Estimates for ideal, clean interfaces

surrogate r2SCAN+rVV10 gives BaAu2O4 (112) on top of SrTe (100) an interface separation energy of 1.5 J/m2.